Approximate values from a learned model

Ca5Si2Ge3P10 in I4/mcm / ML-r2SCAN shifted to the HSE06 gap / optical absorption edge at 10 μm⁻¹ (direct transitions only): 2.55 eV